Surrogate-model predictions

{"formula": "Ir3Si(101)/FePt(001) interface", "xc": "ML-r2SCAN+rVV10", "W_sep [J m⁻²]": 4.78}
{"formula": "Pm-3m BaNbO3(100) on C2/m Ni3Sn4(001)", "xc": "ML-r2SCAN+rVV10", "W_sep [J m⁻²]": 1.58}
{"formula": "TiAl(001)/InGaN2(010) [wurtzite (10-10)] interface", "xc": "ML-r2SCAN+rVV10", "remark": "this method failed a lab check: work of separation", "W_sep [J m⁻²]": 3.73}
{"formula": "Pnma MoGe2(001) on Fm-3m KI(110)", "xc": "ML-r2SCAN+rVV10", "remark": "this method failed a lab check: work of separation", "W_sep [J m⁻²]": 0.45}
{"formula": "P-3m1 TiTe2(0001) on Pmmn RuB2(110)", "xc": "ML-r2SCAN+rVV10", "W_sep [J m⁻²]": 0.88}
{"formula": "interface between Al3Sc(111) and V2C(110)", "xc": "ML-r2SCAN+rVV10", "remark": "this method has passed no lab check, and failed one on pairs that react", "W_sep [J m⁻²]": 3.27}
{"formula": "YPt2(110)/CsH(110) interface", "xc": "ML-r2SCAN+rVV10", "remark": "this method failed a lab check: work of separation", "W_sep [J m⁻²]": 1.46}
{"formula": "Nb2AlC(0001)/SrO(100) interface", "xc": "ML-r2SCAN+rVV10", "remark": "this method failed a lab check: work of separation", "W_sep [J m⁻²]": 1.18}
{"formula": "cubic TaN(100)/TbTe(100) interface", "xc": "ML-r2SCAN+rVV10", "W_sep [J m⁻²]": 1.25}
{"formula": "Hf5Ge3(0001)/SrZn2P2(0001) interface", "xc": "ML-r2SCAN+rVV10", "remark": "this method failed a lab check: work of separation", "W_sep [J m⁻²]": 2.19}
{"formula": "NbAs(001)/Y3TaO7(010) interface", "xc": "ML-r2SCAN+rVV10", "remark": "this method failed a lab check: work of separation", "W_sep [J m⁻²]": 1.6}
{"formula": "tetragonal MoO2(101)/Pa(110) interface", "xc": "ML-r2SCAN+rVV10", "W_sep [J m⁻²]": 4.39}
{"formula": "Pm-3m HoMg(110) on Pna21 ZnSiN2(010)", "xc": "ML-r2SCAN+rVV10", "remark": "this method failed a lab check: work of separation", "W_sep [J m⁻²]": 2.67}
{"formula": "PdS(101)/SnTe(110) interface", "xc": "ML-r2SCAN+rVV10", "W_sep [J m⁻²]": 1.06}
{"formula": "Hf2Te(001)/Er2O2Se(01-11) interface", "xc": "ML-r2SCAN+rVV10", "remark": "this method failed a lab check: work of separation", "W_sep [J m⁻²]": 1.42}
{"formula": "NbRh3(110)/LaGaO3(001) interface", "xc": "ML-r2SCAN+rVV10", "remark": "this method failed a lab check: work of separation", "W_sep [J m⁻²]": 2.4}
{"formula": "Ir2Si(001)/Ta5B6(010) interface", "xc": "ML-r2SCAN+rVV10", "W_sep [J m⁻²]": 5.3}
{"formula": "HfB2(11-20)/Ta2Se(001) interface", "xc": "ML-r2SCAN+rVV10", "W_sep [J m⁻²]": 1.14}
{"formula": "ZrN(100)/SrO(100) interface", "xc": "ML-r2SCAN+rVV10", "remark": "this method failed a lab check: work of separation", "W_sep [J m⁻²]": 0.93}
{"formula": "TaNi3(010)/Pd16S7(110) interface", "xc": "ML-r2SCAN+rVV10", "W_sep [J m⁻²]": 4.12}
{"formula": "MoP2(021)/CoPt(001) interface", "xc": "ML-r2SCAN+rVV10", "W_sep [J m⁻²]": 3.69}
{"formula": "YOF(0001)/ThO2(111) interface", "xc": "ML-r2SCAN+rVV10", "W_sep [J m⁻²]": 1.62}
{"formula": "Co2FeSi(110)/Cr3C2(100) interface", "xc": "ML-r2SCAN+rVV10", "W_sep [J m⁻²]": 4.93}
{"formula": "Li(111)/TiSi2(010) (Cmcm) interface", "xc": "ML-r2SCAN+rVV10", "W_sep [J m⁻²]": 2.32}
{"formula": "P63/mmc C(0001) on Pa-3 CuS2(100)", "xc": "ML-r2SCAN+rVV10", "W_sep [J m⁻²]": 0.3}
{"formula": "Y3Ge5(001)/Mg3NF3(100) interface", "xc": "ML-r2SCAN+rVV10", "remark": "this method failed a lab check: work of separation", "W_sep [J m⁻²]": 1.13}
{"formula": "Fm-3m TaN(100) on P6/mmm TiB2(10-12)", "xc": "ML-r2SCAN+rVV10", "W_sep [J m⁻²]": 4.47}
{"formula": "P-6m2 WN(0001) on P63/mmc Re(0001)", "xc": "ML-r2SCAN+rVV10", "W_sep [J m⁻²]": 7.96}
{"formula": "interface between Fe(110) and YAlO3(100)", "xc": "ML-r2SCAN+rVV10", "remark": "this method failed a lab check: a work of adhesion's change between two substrates", "W_sep [J m⁻²]": 1.75}
{"formula": "Zn(0001) on B-ended YB2(0001) (aluminium diboride structure)", "xc": "ML-r2SCAN+rVV10", "remark": "this method has passed no lab check, and failed one on pairs that react", "W_sep [J m⁻²]": 2.75}
{"formula": "CuS2(110)/Ga2AsP(001) [zincblende (100)] interface", "xc": "ML-r2SCAN+rVV10", "remark": "this method failed a lab check: work of separation", "W_sep [J m⁻²]": 0.98}
{"formula": "Na(100)/RbSmO2(0001) interface", "xc": "ML-r2SCAN+rVV10", "remark": "this method failed a lab check: work of separation", "W_sep [J m⁻²]": 0.16}